Estimates, from a fitted model

For each compound: ML-estimated incompressibility [GPa]; ML-estimated Debye temperature Θ_D [K]; ML-estimated energy of formation [eV/atom]; ML-estimated volume per atom [Å³]
Ho3CoB16 200, 770, -0.53, 9.43
Rb18BaMn6SnO24 43.5, 250, -1.88, 19.18
Sc0.97Zr0.03F3.1 62, 470, -4.24, 16.28
Ni3B0.6Ta0.4 235, 440, -0.31, 10.50
Na9Sm3P8O29 60, 440, -2.85, 12.98
Ba2FeH6 42.4, 300, -0.53, 13.59
NdAlTa2 112, 230, -0.20, 20.8
La0.94Sb0.06Se (Fm-3m) 72, 230, -2.19, 28.2